ML-DD-RSH-CAM predicts that interstitial H in Mn2Hf3O8 [P4332] (remark: further charges may be stable) has a (0/1+) CTL above the VBM of 4.44 eV.